compound  symmetry  theory  μ_0M_s [T]
K3In3Co7Se2O18  P-3m1  ML-r2SCAN+rVV10  0.005